Estimated by a model fitted to DFT

corundum Al2O3, Te–vacancy pair moving on the O sublattice, 2+ charge state | ML-hybrid DFT (HSE06) | migration barrier 3.24 eV
monoclinic ZrO2, Ga_Zr–Mn_Zr center | ML-estimated hybrid DFT (HSE06) | binding energy Eb for (Ga_Zr–Mn_Zr)^4- from Ga_Zr^- + Mn_Zr^3- (isolated defects minus complex) -0.25 eV
SiC in F-43m, N migration by the interstitial mechanism, 3C, charge +3 | ML-predicted hybrid DFT (HSE06) | migration barrier 2.49 eV
monoclinic HfO2 in P21/c, Li on Hf's site next to Ti on Hf's site | surrogate hybrid DFT (HSE06) (remark: shallow levels aren't counted) | (-/0) CTL below the CBM 4.65 eV